Surrogate-model predictions for possibly hypothetical materials (not first-principles results).

Calculations on N vacancy in ZnGeN2 in I212121 with ML-r2SCAN with HSE06 band edges (remark: further charges may be stable) yield a trap level Et − Ev (+/0) of 2.52 eV. With ML-hybrid DFT (HSE06), we obtain for As on O's site in Y2Mo4O15 in P21/c (remark: further charges may be stable) a trap level Et − Ev (+/0) of 3.18 eV.